According to ML-r2SCAN meta-GGA, S3Sn2 (#146) (temperature: 300) has a mean lattice thermal conductivity with one isotope of each element at 300 K by the Boltzmann equation in r2SCAN of 1.19 W/(m K). According to ML-r2SCAN with HSE06's shift, glassy SiO2-WO3-Ga2O3-SnO2 (24.9 mol% WO3, 13.6 mol% SnO2 and 13 mol% Ga2O3, balance SiO2) (remark: a learned potential made the glass; this method failed a lab check) has a predicted Tauc gap of 4.42 eV. At the ML-r2SCAN meta-GGA level, LaMg4Pt2 (P42/mnm) shows a bulk modulus of 74 GPa. At the ML-r2SCAN+rVV10 level, the (110) surface plane of Hg2MgSe3 (#9) shows a surface energy of 0.40 J/m2. According to ML-HSE06 + spin-orbit coupling, the interface of Al0.4375Ga0.5625As with In0.125Ga0.875As, coherently strained to (001)-oriented GaAs (remark: this method failed a lab check) has a hole barrier from the first layer into the second of -0.31 eV. According to ML-r2SCAN+rVV10, C7H7MnN7O (#9) (remark: without LO-TO splitting) has a highest zone-center phonon of 3254 cm-1. According to ML-r2SCAN meta-GGA, Ag3NbOSe3 (#2) has a predicted band gap of 1.07 eV. According to ML-r2SCAN+rVV10, glassy Te0.78B0.22O1.89 (remark: a learned potential made the glass) has a formation energy of -1.32 eV/atom.